Values estimated by a neural network for known or invented materials:

Compound	Symmetry	System	Theory	Result
ScAu7Al24N32	#14	-	ML-r2SCANh	predicted band gap 1.84 eV
CuSrTiSnO6	F-43m	-	ML-PBE0	static dielectric constant 51.7
ZnBe2Se3	#43	(113) slab, from the bulk band edges	ML-r2SCAN+rVV10	ionization energy 6.04 eV
Sr8Nb3Tl3Ge4O28	P4mm	-	ML-r2SCAN meta-GGA	electronic permittivity by r2SCAN 4.76